Predictions of a model fitted to DFT for possibly hypothetical materials (not first-principles results).

1. KTaO3 (C2/m), H on O's site, in the growth that favours it most: ML-r2SCAN with HSE06 band edges (remark: further charges may be stable) midgap formation energy -0.33 eV